Machine-learning estimates for real and hypothetical materials

With ML-r2SCAN, we obtain for tetragonal CaRhPdP$_2$ (I$\bar{4}$m2, no. 119) a formation energy of -1.0 eV per atom.
Calculations on the (001) surface of FrPtGa6 (P4/mmm) with ML-r2SCAN yield a specific surface energy of 0.5 J m-2.